WTiZnSr3O9 [P63mc, #186], temperature: 300 K by ML-DFT (r2SCAN) -> isochoric volumetric heat capacity 2.58 MJ/(m³ K)
ZnAl6Cs6S13 [Pm, #6], temperature: 300 K by ML-DFT (r2SCAN) -> isochoric volumetric heat capacity 1.27 MJ/(m³ K)